Surrogate-model predictions

When the Se-on-Si substitution directly beside O at a site normally held by C in 4H-SiC is calculated with estimated HSE06, the binding energy for O_C(0) + Se_Si(0) → O_C–Se_Si(0) is 2.44 eV. When one Na atom in an interstitial position paired with the Ti-on-Hf substitution at nearest-neighbour distance in baddeleyite-type HfO2 is calculated with surrogate HSE06, the energy gain upon Ti_Hf(-2) + Na_i(+1) → Ti_Hf–Na_i(-1) is 1.12 eV. We ran ML-HSE06 on N on O's site next to interstitial Na in cubic Y2O3 (space group Ia-3) and found that its association energy for N_O(+4) + Na_i(+1) → N_O–Na_i(+5) is -0.86 eV. We ran ML-estimated HSE06 on Si atom at an interstitial site carrying total charge +4 in LiTaO3 (rhombohedral) and found that its migration barrier is 2.62 eV. When the 0 state of Pd in interstitial configuration in La2O3 (hexagonal) is calculated with ML-predicted r2SCAN, the rate-limiting migration barrier is 0.66 eV. When interstitial Sb atoms in the +1 charge state in Al2O3 (space group R-3c) (corundum) is calculated with ML-r2SCAN, the migration enthalpy is 2.09 eV. We ran ML-HSE06 on the Zn_Ge substitutional defect with the N_Ge substitutional defect as its nearest neighbour in germanium and found that its equilibrium binding energy at the valence band's top is 1.41 eV. We ran ML-predicted HSE06 on Y at a Hf site next to a Si vacancy in hafnon (HfSiO4) and found that its binding energy at E_F = the conduction band's bottom is -1.14 eV.